Estimated by a model fitted to DFT

With estimated r²SCAN+rVV10, we obtain for Pnnm PtGe2(110) on Fm-3m TiC(100) a work of separation of 1.44 J m⁻².